Surrogate-model predictions

Formula  Theory  Remark  Work of separation [J/m²]
tetragonal Cu2CdSnS4(001) with an orthorhombic SrHfO3(101) overlayer  ML-predicted r²SCAN+rVV10  -  0.88
rhombohedral Ca2Pt3O8(0001) with a tetragonal TiSb2(112) overlayer  ML-predicted r²SCAN+rVV10  this method failed a lab check: work of separation  2.09
chalcopyrite CuInTe2(110) with an orthorhombic InS(010) overlayer  ML-predicted r²SCAN+rVV10  -  0.68
monoclinic HfO2(10-1) with a bcc Li(100) overlayer  ML-predicted r²SCAN+rVV10  this method failed a lab check: work of separation  1.55
orthorhombic Ca3GeO(121) with a 1T'-MoTe2(001) overlayer  ML-predicted r²SCAN+rVV10  this method failed a lab check: work of separation  0.83
tetragonal FePt(100) with a tetragonal Nb5Se4(110) overlayer  ML-predicted r²SCAN+rVV10  -  2.37
rhombohedral KYS2(0001) with a cubic Co2MnSi(111) overlayer  ML-predicted r²SCAN+rVV10  this method failed a lab check: work of separation  0.47
trigonal Ag2F(01-11) with a monoclinic Co2Al9(001) overlayer  ML-predicted r²SCAN+rVV10  -  2.38